Approximate values from a learned model for possibly hypothetical materials.

1. Bi2Hf4N3 (space group P-3m1), (01-12) surface: ML-RPBE ΔE_H (RPBE) -0.43 eV
2. V9Hg2B16(0001) (space group P-6m2): ML-BEEF-vdW, on RPBE's structures O adsorption energy (BEEF-vdW) 2.08 eV
3. ScNi3P2(0001) (space group P-3m1): an ML model of the study of adsorption in HSE06 (starting from r2SCAN's structures) energy of hydrogen adsorption with the Heyd–Scuseria–Ernzerhof (HSE06) functional -0.36 eV
4. Nb2CrC2(210) (space group P4/mbm): an ML model of the study of adsorption in HSE06+D4 (starting from r2SCAN's structures) H adsorption energy (HSE06+D4) -0.95 eV
5. B2P6RuC3(0001) (space group R3m): ML-RPBE ΔE_H (RPBE) -0.62 eV
6. Th4Zr2Ge9(213) (space group Amm2): an ML model of the study of adsorption in HSE06+D4 (starting from r2SCAN's structures) N adsorption energy (HSE06+D4) -1.59 eV
7. MnNiZn2 (space group P21), (100) surface: ML-RPBE ΔE_H (RPBE) -0.24 eV
8. Ag7Al3(100) (space group C2/m): an ML model of the study of adsorption in HSE06 (starting from r2SCAN's structures) energy of sulfur adsorption with the Heyd–Scuseria–Ernzerhof (HSE06) functional -1.03 eV
9. CdTi3N4(201) (space group Cmmm): ML-RPBE ΔE_O (RPBE) 0.29 eV
10. Ti3Zr5N8(01-12) (space group R-3m): an ML model of the study of adsorption in HSE06 (starting from r2SCAN's structures) energy of oxygen adsorption with the Heyd–Scuseria–Ernzerhof (HSE06) functional -0.79 eV
11. ScPtCu2(011) (space group Pmmn): ML-r2SCAN ΔE_ads(NH3) at the r²SCAN level -1.07 eV
12. Y2SiS(010) (space group Cmcm): an ML model of the study of adsorption in HSE06+D4 (starting from r2SCAN's structures) H adsorption energy (HSE06+D4) 0.00 eV
13. Zr8Ag21Be3 (space group R3m), (02-21) surface: ML-RPBE ΔE_Cl (RPBE) -2.16 eV
14. CaSc6Cu6 (space group Immm), (011) surface: ML-RPBE ΔE_N (RPBE) -2.33 eV
15. MnGa2Si3(10-10) (space group R-3m): ML-r2SCAN ΔE_ads(NH3) at the r²SCAN level -0.86 eV
16. TlSe2(10-12) (space group P63/mmc): ML-RPBE ΔE_H (RPBE) 0.20 eV
17. BaZn3TcSbO10(101) (space group P4/mbm): ML-r2SCAN ΔE_ads(CO) at the r²SCAN level -0.67 eV
18. Co2MnPt(110) (space group Fm-3m): an ML model of the study of adsorption in HSE06 (starting from r2SCAN's structures) energy of oxygen adsorption with the Heyd–Scuseria–Ernzerhof (HSE06) functional -0.43 eV
19. HfTi2Mo3Si12(110) (space group C222): ML-r2SCAN ΔE_ads(CH3) at the r²SCAN level 0.13 eV
20. Ru21Ga2As6(111) (space group Fm-3m): ML-r2SCAN ΔE_ads(OH) at the r²SCAN level -0.24 eV
21. tantalum monoboride(101) (space group Pnma): ML-RPBE adsorption energy of CO calculated with the RPBE functional -1.95 eV
22. magnesium chromate(10-1) (space group C2/m): an ML model of the study of adsorption in HSE06+D4 (starting from r2SCAN's structures) OH adsorption energy (HSE06+D4) 2.14 eV
23. chalcopyrite MnSnAs2(110): ML-RPBE ΔE_S (RPBE) -0.06 eV
24. HfZnNiGeO6 (space group R-3), (10-14) surface: ML-RPBE ΔE_H (RPBE) -0.16 eV
25. PdTiO4(10-10) (space group P321): ML-RPBE ΔE_Cl (RPBE) 0.27 eV
26. gallium bismuthide(20-21) (space group P63/mmc): ML-RPBE ΔE_H (RPBE) 0.40 eV
27. ScNi2Sb2(001) (space group P4/nmm): ML-r2SCAN ΔE_ads(COOH) at the r²SCAN level -1.09 eV
28. BiSb3Te6(11-20) (space group R3m): ML-RPBE ΔE_H (RPBE) 0.67 eV
29. Sc2Ge3Te(0001) (space group P-3m1): an ML model of the study of adsorption in HSE06 (starting from r2SCAN's structures) adsorption energy E_ads of H2O calculated with the HSE06 hybrid functional -0.29 eV
30. Zr3Ga3C(111) (space group Fd-3m): ML-r2SCAN E_ads(H) from r2SCAN -1.23 eV
31. VTa5C5(010) (space group C2/m): an ML model of the study of adsorption in HSE06+D4 (starting from r2SCAN's structures) Cl adsorption energy (HSE06+D4) -1.87 eV
32. MnRhAs2 (space group Pmc21), (130) surface: ML-RPBE adsorption energy of CO calculated with the RPBE functional -1.14 eV